| Formula | Space group | System | Method | Remark | Result |
|---|---|---|---|---|---|
| MgHf2Rh2 | P4/mbm | (201) surface | ML-PBEsol | - | workfunction 4.03 eV |
| P in Ru at 500 K | - | - | ML-r²SCAN | - | grain boundary segregation free energy -1.42 eV |
| C2/m TaSb2(001) on Ia-3 Y2O3(110) | - | - | ML-r2SCAN+rVV10 with HSE06 band edges | this method failed a lab check | φBn 1.33 eV |
| ITZO glass (In:Sn:Zn = 71:16:13) | - | - | ML-r2SCAN+rVV10 | a learned potential made the glass | energy of formation ΔEf -1.75 eV per atom |
| film of TiSi2(001) [Fddd] on BaMg2P2(10-11) | - | - | ML-r2SCAN+rVV10 with HSE06 band edges | this method failed a lab check | φBn 0.25 eV |
| Bi2Sc4S9 | P-3c1 | H in an interstitial position, defect formation energy minimized over growth conditions | ML-r2SCAN with HSE06 band edges | further charges may be stable | midgap formation energy 1.24 eV |
| Pd2As on AlN(10-10) | - | - | ML-r²SCAN | - | energy per unit interface area 2.09 J m-2 |
| Ca2SnO4 | R-3m | - | ML-HSE06 | - | ε∞ 3.40 |
| Ca2NdF7 | P21/c | - | ML-r²SCAN | - | mh* 13.5 mₑ |
| Tl(0001)/Zr-terminated SrZrO3(010) interface | - | - | ML-r2SCAN+rVV10 | this method failed a lab check | ideal work of separation (W_sep) 0.61 J m-2 |
| Ti29Ga7IrO18 | Cmcm | (150) surface | ML-r²SCAN | - | E_ads(O) from r2SCAN -2.85 eV |
| InP(110) contacted by ScPd3 | - | - | ML-r²SCAN | - | energy per unit interface area 0.24 J m-2 |